Machine-learning estimates for materials that may not exist (not first-principles results)

We ran ML-r2SCAN+rVV10 on HfLaP in P4/nmm and found that its reflectance (650 nm) is 45.4 %.
We ran ML-r2SCAN on BaSc2Te3S in Pnma and found that its volume is 30.2 Å³ per atom.
We ran ML-r2SCAN on YFe7Si2 in I4/mmm and found that its states at Fermi level with spin-orbit coupling is 0.585 per eV per atom.
We ran ML-r2SCAN on phoenicochroite (CrPb$_{2}$O$_{5}$) and found that its electron Frohlich coupling is 5.3.
We ran ML-r2SCAN on Zn2Cu2AsPH2O10 in P1 and found that its largest atomic moment is 0.67 μB.
We ran ML-r2SCAN+rVV10 on K2LiAlSb2 in Ibam and found that its electron mass (along c) is 0.59 m_e.
When a H interstitial defect in GaSe$_{2}$ in P1 is calculated with ML-HSE06 (remark: further charges may be stable), the transition level below conduction band (0/-1) is 0.66 eV.
We ran ML-r2SCAN on U$_{2}$Y$_{2}$O$_{7}$ in Cm and found that its strongest infrared line is 289 cm-1.
We ran ML-r2SCAN+rVV10 on C2H5AgSi in Pbca and found that its predicted least direct gap is 3.19 eV.
When a neutral vacancy on the O sublattice in Ga$_{2}$SiRh$_{6}$O$_{12}$ in P2/m (oxygen chemical potential at its upper limit) is calculated with ML-r2SCAN, the unrelaxed formation energy is 3.84 eV.
When SnAg$_{2}$CaS$_{4}$ in I-42m is calculated with ML-r2SCAN+rVV10 and r2SCAN, the largest shear d is 50 pC/N.
We ran ML-r2SCAN + SOC on C2H5Cl3O in Pca21 and found that its r2SCAN gap with the coupling is 4.97 eV.